Machine-learning estimates for materials that may not exist (not first-principles results):

Calculations on MgNiFe4O8 [R3m] with ML-r2SCAN+U and HSE06 yield a high-frequency relative permittivity of 4.78.
Calculations on O [P3121] with ML-hybrid DFT (HSE06) yield a high-frequency relative permittivity of 2.70.
Calculations on VO [P21212] with ML-hybrid DFT (HSE06) yield a high-frequency relative permittivity of 6.47.
Calculations on K5SrCrNi3O10 [C2221] with ML-r2SCAN+U and PBEsol+U yield a high-frequency relative permittivity of 4.71.
With ML-hybrid DFT (HSE06), we obtain for RbSnH [P21/m] a high-frequency relative permittivity of 6.78.
With ML-DFT (r2SCAN), we obtain for RaSrHfZrAs4O16 [P31m] a r2SCAN high-frequency relative permittivity of 3.08.
With ML-hybrid DFT (HSE06), we obtain for K7UCdC21O25 [I-42d] a high-frequency relative permittivity of 2.38.
Calculations on FeZrF6 [Immm] with ML-hybrid DFT (HSE06) yield a high-frequency relative permittivity of 2.03.
With ML-hybrid DFT (HSE06), we obtain for NaBiP2Se6 [P21] a high-frequency relative permittivity of 7.20.
With ML-hybrid DFT (HSE06), we obtain for Pb4Zr3IrO12 [R3c] a high-frequency relative permittivity of 6.04.
Calculations on GaC4N2H4Cl3 [C2/c] with ML-hybrid DFT (HSE06) yield a high-frequency relative permittivity of 2.78.
Calculations on Fe4In2O9 [P-3c1] with ML-hybrid DFT (HSE06) yield a high-frequency relative permittivity of 5.22.
Calculations on MgTe2 [Pa-3] with ML-r2SCAN and r2SCAN+rVV10 yield a high-frequency relative permittivity of 8.6.
Calculations on Sc2TeSe2 [Immm] with ML-r2SCAN and r2SCAN+rVV10 yield a high-frequency relative permittivity of 9.5.
Calculations on LuAl3C3 [Pbca] with ML-DFT (r2SCAN) yield a high-frequency relative permittivity of 10.6.
Calculations on CoMn4O10 [Pmm2] with ML-r2SCAN+U and HSE06 yield a high-frequency relative permittivity of 6.81.
Calculations on Mg3Ba12SnS16 [I-43m] with ML-DFT (r2SCAN) yield a r2SCAN high-frequency relative permittivity of 4.76.
With ML-r2SCANh, we obtain for AgSbTeO6 [Imma] a high-frequency relative permittivity of 3.90.
With ML-hybrid DFT (HSE06), we obtain for Pb2HgCrO6 [P-1] a high-frequency relative permittivity of 4.59.
Calculations on Tl2Cr3O12 [R-3m] with ML-r2SCAN and HSE06 yield a high-frequency relative permittivity of 3.71.
Calculations on LiNaEuTaO5 [P4/nmm] with ML-r2SCAN and HSE06 yield a high-frequency relative permittivity of 3.40.
With ML-DFT (r2SCAN), we obtain for Ba4BiAsO [I4mm] a r2SCAN high-frequency relative permittivity of 8.1.
With ML-r2SCAN and r2SCAN+rVV10, we obtain for Al3AsO3 [Cm] a high-frequency relative permittivity of 4.17.
Calculations on K3Tl2Mo6AuO24 [P21/m] with ML-PBE0 yield a high-frequency relative permittivity of 3.42.